These calculated values have been blurred a little, so none is exact.

The predicted hole barrier from the lower sheet into the upper for TeO2 on phosphorene (remark: this method failed a lab check: barrier for holes), using approximate r²SCAN+rVV10 with HSE06 band edges, is 1.22 eV.
For reference, the approximate r²SCAN+rVV10 with HSE06 band edges hole barrier from the lower sheet into the upper for 1L-In2Se3-tet/1L-MoSSe (remark: this method failed a lab check: barrier for holes) is about -0.5 eV.
This section concerns SnSe2 on antimonene (remark: unreliable, as it has next to no gap; this method failed a lab check: barrier for holes), whose hole barrier from the lower sheet into the upper in approximate r²SCAN+rVV10 with HSE06 band edges is about 0.79 eV.
With exchange and correlation described by approximate r²SCAN+rVV10 with HSE06 band edges, the hole barrier from the lower sheet into the upper for 1L-HfNI/1L-HfSSe (remark: this method failed a lab check: barrier for holes) is about -1.3 eV.
This section concerns MgAl2S4 on Bi2Te2S (remark: this method failed a lab check: barrier for holes), whose hole barrier from the lower sheet into the upper in approximate r²SCAN+rVV10 with HSE06 band edges is about 0.01 eV.
Note that the approximate r²SCAN+rVV10 with HSE06 band edges hole barrier from the lower sheet into the upper for LaOCl on Sb2Te3 (remark: this method failed a lab check: barrier for holes) is about 2.89 eV.
